{"compound": "monoclinic La6C3S2", "space_group": "C2/m", "method": "ML-DFT-r2SCAN", "G-modulus [GPa]": 35.9}